Machine-learning estimates, not calculations

compound	space group	case	method	result
ZnSe	F-43m	S migration by the vacancy mechanism, zinc-blende, on Se's site, paired with a vacancy of Se, charge +2	ML-r2SCAN	activation energy for migration 1.5 eV
Sc2O3	Ia-3	Sb migration by the vacancy mechanism, bixbyite, on Sc's site, paired with a vacancy of Sc, charge -1	estimated HSE06	migration enthalpy 2.9 eV
SiO2	P3221	interstitial As diffusion, α-quartz, charge +3	estimated r2SCAN	migration barrier 0.75 eV
Al2O3	-	Ta interstitial, q = +2, θ-phase	ML-estimated r2SCAN	activation energy for migration 1.54 eV
SiC	P63mc	vacancy-mediated chromium diffusion, 4H, on Si's site, paired with a vacancy of Si, charge -1	ML-estimated HSE06	diffusion barrier 4.31 eV
SiGe, ordered as zinc blende (the real alloy is random)	-	Ru interstitial in charge state +1	ML-predicted HSE06	migration barrier 0.89 eV
BeO	-	Mo in interstitial configuration carrying total charge +2, wurtzite	estimated r2SCAN	kinetic barrier to long-range diffusion 2.01 eV
ZnO	-	Se on interstitial sites with charge 0, wurtzite	surrogate r2SCAN	migration enthalpy 0.85 eV
rock-salt ZrN	-	Ru_N with a neighbouring V_N	ML-predicted r2SCAN	activation energy for migration 4 eV
YF3	Pnma	mobile interstitial Pt with charge +4, orthorhombic	surrogate r2SCAN	migration barrier 2.31 eV
CdTe	-	Ta on Cd moving with a neighbouring V_Cd carrying total charge -1, zinc-blende	ML-estimated r2SCAN	energy barrier for diffusion (excluding formation) 1.61 eV
ZrO2	-	Au(i)^+2, tetragonal	ML-estimated r2SCAN	activation energy for migration 1.86 eV
CaF2	-	0 state of interstitial Ge atoms, fluorite-type	estimated r2SCAN	migration barrier 0.76 eV
wurtzite GaN	-	interstitial Ti atom [+4]	estimated r2SCAN	activation energy for migration 1.73 eV
rock-salt MgO	-	substitutional C on the Mg sublattice diffusing with a Mg vacancy in the 0 charge state	surrogate r2SCAN	migration barrier 2.86 eV
zinc-blende InP	-	Cl substituting P and migrating via a P vacancy, q = -1	ML-predicted r2SCAN	migration enthalpy 2.13 eV
Si	-	Zn_Si-V_Si pair [-1], diamond-cubic	ML-estimated r2SCAN	migration barrier 1.39 eV
TiO2	-	Se(O) diffusing via V(O) [+2], anatase	ML-predicted HSE06	migration barrier 2.17 eV
In2O3	-	Hf interstitial with charge +2, bixbyite	ML-predicted r2SCAN	activation energy for migration 1.94 eV
YOF	-	Y-site Ba with an adjacent Y vacancy carrying total charge -4, rhombohedral	ML-predicted HSE06	long-range migration barrier 3 eV
C	Fd-3m	diffusing S interstitials, q = +1, diamond-cubic	ML-r2SCAN	migration barrier 2.92 eV
WS2	P63/mmc	interstitially diffusing Zr carrying total charge +1, bulk 2H	ML-HSE06	migration barrier 1.72 eV
GaSb	F-43m	Ar migration by the interstitial mechanism, zinc-blende, charge 0	estimated r2SCAN	rate-limiting migration barrier 0.97 eV
GeO2	P3121	diffusing B interstitials, q = +3, α-quartz	surrogate HSE06	long-range migration barrier 0.86 eV
Ge	-	P on interstitial sites in the 0 charge state, diamond-cubic	estimated r2SCAN	migration barrier 0.68 eV
bulk 2H-MoS2	-	W interstitial with charge +3	ML-estimated r2SCAN	diffusion barrier 1.41 eV
zinc-blende GaP	-	interstitially diffusing Co [+2]	estimated r2SCAN	migration energy 0.77 eV
Y2O3	Ia-3	interstitial N with charge +1, bixbyite	estimated HSE06	rate-limiting migration barrier 1.82 eV
TaC	Fm-3m	Si(C) diffusing via V(C), rock-salt	ML-estimated r2SCAN	migration barrier 4.07 eV
LiTaO3	-	In atom at an interstitial site [+1], rhombohedral	ML-estimated r2SCAN	diffusion barrier 1.16 eV
polar orthorhombic HfO2	-	interstitial Te atom, q = +2	ML-r2SCAN	migration energy 1.52 eV
hexagonal La2O3	-	Cl(O) diffusing via V(O) with charge +3	ML-estimated r2SCAN	hopping barrier for long-range diffusion 1.28 eV